ML estimates for materials that may not exist (not first-principles results).

ML-r2SCAN meta-GGA run on Ta4MoPb3 (space group I4/mcm) finished: intensity reflection coefficient at 450 nm = 54 %
ML-r2SCAN meta-GGA run on tetragonal Hf₃Ir₄Ni (space group #123) finished: intensity reflection coefficient at 450 nm = 49 %
ML-r2SCAN meta-GGA run on orthorhombic Sc₄TaCr₂Sn₂Te (space group #47) finished: intensity reflection coefficient at 450 nm = 46 %
ML-r2SCAN meta-GGA run on orthorhombic Pd₆Cu₅As (space group #71) finished: intensity reflection coefficient at 450 nm = 54 %
ML-r2SCAN meta-GGA run on CrAu4Zn (space group F-43m) finished: intensity reflection coefficient at 450 nm = 55 %
ML-r2SCAN meta-GGA run on Sn4SbAu5 (space group I4/mmm) finished: intensity reflection coefficient at 450 nm = 83 %
ML-r2SCAN meta-GGA run on rhombohedral ErPtCu₄ (space group #160) finished: intensity reflection coefficient at 450 nm = 53 %
ML-r2SCAN meta-GGA run on orthorhombic ScPd₃Ga (space group #63) finished: intensity reflection coefficient at 450 nm = 44 %
ML-r2SCAN meta-GGA run on rhombohedral Mg₄Pt₂ScAu (space group #166) finished: intensity reflection coefficient at 450 nm = 58 %
ML-r2SCAN meta-GGA run on orthorhombic Ag₄As₃Pt₃S₄O (space group #47) finished: intensity reflection coefficient at 450 nm = 38 %
ML-r2SCAN meta-GGA run on tetragonal V₇O₃Ta₂ (space group #139) finished: intensity reflection coefficient at 450 nm = 54 %
ML-r2SCAN meta-GGA run on trigonal CaPtAsO₆ (space group #149) finished: intensity reflection coefficient at 450 nm = 14 %
ML-r2SCAN meta-GGA run on hexagonal Mg₃Ag₃AuAl₂ (space group #187) finished: intensity reflection coefficient at 450 nm = 71 %
ML-r2SCAN meta-GGA run on rhombohedral BaAg₂Zn₉ (space group #166) finished: intensity reflection coefficient at 450 nm = 70 %
ML-r2SCAN meta-GGA run on orthorhombic LaMn₂B₂ (space group #70) finished: intensity reflection coefficient at 450 nm = 46 %
ML-r2SCAN meta-GGA run on orthorhombic Ag₂ZnB (space group #44) finished: intensity reflection coefficient at 450 nm = 59 %